A (111)-oriented surface of cubic Ag3Pt [Pm-3m, no. 221] was studied in ML-RPBE, where its adsorption energy of O by RPBE equals 1.88 eV.
The (0001) surface of Mn3Rh [P63/mmc] was studied in an ML model of the study of adsorption in HSE06 (starting from r2SCAN's structures), where its adsorption energy of F by HSE06 equals -1.19 eV.
Within ML-RPBE, the (0001) surface of Mg4Zn7Ga10 [P-3] is found to have an adsorption energy of H by RPBE of 0.29 eV.
A (10-12)-oriented surface of trigonal PtZr3N2 [P-3m1, no. 164] was studied in an ML model of the study of adsorption in HSE06 (starting from r2SCAN's structures), where its adsorption energy of COOH by HSE06 equals -2.14 eV.
A (110)-oriented surface of monoclinic BiCsS2 [C2/c, no. 15] was studied in an ML model of the study of adsorption in HSE06+D4 (starting from r2SCAN's structures), where its adsorption energy of H by HSE06+D4 equals 0.80 eV.
Within an ML model of the study of adsorption in HSE06+D4 (starting from r2SCAN's structures), a (010)-oriented surface of monoclinic CeTlP2S6 [P21/c, no. 14] is found to have an adsorption energy of H2O by HSE06+D4 of -0.64 eV.
Within ML-RPBE, a (102)-oriented surface of tetragonal AuPdRb5O2 [P4/mmm, no. 123] is found to have an adsorption energy of H by RPBE of -0.48 eV.
A (011)-oriented surface of monoclinic Au3Rh2Pt9Co4Nb6 [P2/m, no. 10] was studied in ML-DFT (r2SCAN), where its adsorption energy of N by r2SCAN equals -1.02 eV.
A (20-1)-oriented surface of monoclinic CoGeO4 [C2/m, no. 12] was studied in ML-DFT (r2SCAN), where its adsorption energy of H2O by r2SCAN equals -0.92 eV.
A (100)-oriented surface of cubic SnNi2O4 [Fd-3m, no. 227] was studied in ML-DFT (r2SCAN), where its adsorption energy of NH3 by r2SCAN equals -1.39 eV.
Within ML-DFT (r2SCAN), a (010)-oriented surface of monoclinic In8Ag2As7Te3 [Cm, no. 8] is found to have an adsorption energy of CH3 by r2SCAN of 0.27 eV.
Within ML-RPBE, a (0001)-oriented surface of trigonal OsTl2As2O6 [P-3m1, no. 164] is found to have an adsorption energy of S by RPBE of 0.98 eV.
A (100)-oriented surface of orthorhombic ordered Zr5Sn1.5Ge1.5 [Fmm2, no. 42] was studied in ML-RPBE, where its adsorption energy of H by RPBE equals -1.03 eV.
Within ML-BEEF-vdW, on RPBE's structures, the (10-10) surface of Nb5NiSn3 [P63/mcm] is found to have an adsorption energy of O by BEEF-vdW of -2.03 eV.
A (104)-oriented surface of tetragonal AgTh4S3 [P4/mmm, no. 123] was studied in an ML model of the study of adsorption in HSE06 (starting from r2SCAN's structures), where its adsorption energy of H by HSE06 equals -0.70 eV.
A (101)-oriented surface of orthorhombic CuMgGe [Pnma, no. 62] was studied in ML-RPBE, where its adsorption energy of H by RPBE equals -0.08 eV.